Estimates from a network trained on simulations for real and hypothetical materials (not calculations)

Formula, Symmetry, System, Method, Remark, Result
orthorhombic Ag₃GdO₉Si₃, Ama2, calculated at 300 K, ML-r2SCAN meta-GGA, -, isotope-pure lattice thermal conductivity (LTC) 1.03 W/m·K
interface of InGaAs (In content 81.25%) with Al₀.₁₂₅Ga₀.₈₇₅As₀.₁₈₇₅Sb₀.₈₁₂₅ on In₀.₇₅Al₀.₂₅As(001), -, -, ML-HSE06 + SOC, this method failed a lab check, valence band discontinuity ΔEv (positive if higher in the first layer) -0.50 eV